Machine-learning estimates for real and hypothetical materials

- Ti8GaFe3O4 [Pmm2]: ML-r2SCAN size of the spin polarisation at Fermi level 2 %